Estimates for ideal, clean interfaces

| Compound | Theory | Remark | Work of separation W_sep [J m-2] |
|---|---|---|---|
| P42/mnm RuO2(110) on Pm-3m ScAl3(100) | ML-estimated r2SCAN+rVV10 | - | 4.03 |
| ScPt3(100) [Pm-3m] covered by Ti2GaN(0001) [P63/mmc] | ML-estimated r2SCAN+rVV10 | - | 5.69 |
| TbHg(111) [Pm-3m] covered by SrGa4(112) [I4/mmm] | ML-estimated r2SCAN+rVV10 | - | 1.97 |
| Tl(0001)–Ta2O5(111) (B-type pentoxide type) interface | ML-estimated r2SCAN+rVV10 | this method failed a lab check: a work of adhesion's change between two substrates | 0.48 |